Approximate values from a learned model for materials that may not exist (not first-principles results):

We ran ML-r2SCAN on cubic V₁₆Se₇ in I4̄3m, cubic and found that its v_t is 3.3 km s⁻¹.

We ran ML-r2SCAN on TiNbTa6 in P4/mmm and found that its v_t is 1.9 km s⁻¹.

We ran ML-r2SCAN on NaP2Se3 in P63mc and found that its v_t is 1.5 km s⁻¹.

We ran ML-r2SCAN on monoclinic La₅As₂O₁₂ in C2/m, monoclinic and found that its v_t is 3.0 km s⁻¹.

When ZrMgSi2 in Pmc21 is calculated with ML-r2SCAN, the v_t is 4.0 km s⁻¹.

When La3Pd7Rh4 in C2/m is calculated with ML-r2SCAN, the v_t is 2.1 km s⁻¹.

We ran ML-r2SCAN on BaTi6As2N in Pbam and found that its v_t is 3.3 km s⁻¹.

When tetragonal BaRuCu in P4/nmm, tetragonal is calculated with ML-r²SCAN+rVV10, the v_t is 1.5 km s⁻¹.

We ran ML-r2SCAN on CoPdGa in Pnma and found that its v_t is 2.3 km s⁻¹.

When monoclinic Ni₂Sn₁₅RhSe₂₀ in C2/m, monoclinic is calculated with ML-r2SCAN, the v_t is 2.0 km s⁻¹.

When orthorhombic Cr₂CoRhAu₄ in Pmmm, orthorhombic is calculated with ML-r2SCAN, the v_t is 1.9 km s⁻¹.

When orthorhombic Sc₆Zn₂Ga in Immm, orthorhombic is calculated with ML-r2SCAN, the v_t is 3.2 km s⁻¹.

We ran ML-r2SCAN on hexagonal In₄Ir₂TiSi in P6̄m2, hexagonal and found that its v_t is 2.1 km s⁻¹.

When ScCoRuSi in F-43m is calculated with ML-r2SCAN, the v_t is 3.8 km s⁻¹.

We ran ML-r2SCAN on orthorhombic GeNi₂Pt₃ in Cmmm, orthorhombic and found that its v_t is 2.1 km s⁻¹.

We ran ML-r2SCAN on orthorhombic NaTi₄CoSn₅Au₃ in Amm2, orthorhombic and found that its v_t is 2.2 km s⁻¹.